Estimates, from a fitted model

For each compound: ML-estimated band gap [eV]; ML-estimated electronic permittivity; ML-estimated hardness [GPa]; ML-estimated modulus of rigidity [GPa]
Br₆Pb₄S | 2.76 6.3 0.397 10
Mg5Te8Pd | 0.84 10.0 1.60 15
La₂Ge₃TeSe₆S₂ | 1.79 7.0 2.32 17
Sr₂PbS₄ | 1.76 6.0 1.70 21
YBSN2O7 | 5.24 2.65 4.12 24
Nd₂Te₀.₂₅S₂.₇₅ | 2.40 7.2 3.44 35
CaV₁₀O₁₅ | 0.34 7.2 12.7 80
K0.0516Cu0.5934Al0.615Ge0.38S2 (space group I-42d) | 2.67 5.6 4.37 28
KCa₁.₅₂Ba₀.₄₈Ta₃S₁₀ | 1.54 6.8 2.63 22
KNb₀.₂V₃.₈Ag₁₁O₁₆ | 2.10 4.78 2.32 14
Sr₄Zn₄Ge₄Se₃S₁₃ | 3.16 5.1 2.99 23
Ga₂SeI₂O₁₁ | 4.23 3.56 3.93 23
RbIn₂CuSe₄ | 1.37 5.8 1.60 14
Ca₂YInS₅ | 2.89 5.4 3.19 27
BaYLiO₃ | 5.39 3.72 5.7 51
MnI₀.₆Cl₁.₄ | 4.65 3.72 0.93 11
Sm2Er6SnS13 | 2.03 7.1 3.44 36
Rb₂AgIn₀.₁Bi₀.₉Cl₆ | 2.69 3.73 0.78 9
Cs0.92K0.08Sn2Br5 | 3.24 4.54 0.465 7.8
BaBiBrO₂ | 3.48 4.08 1.70 19
Cs₃Bi₁.₅₆Sb₀.₄₄Br₉ | 2.48 4.26 0.57 7.2
CsBiPd₃S₅ | 1.24 8.5 1.87 16
KICl₃.₉₈O₀.₀₂ | 2.31 3.25 0.497 4.9
LiCa₀.₀₁Co₀.₉₉O₂ | 1.92 5.7 8.6 100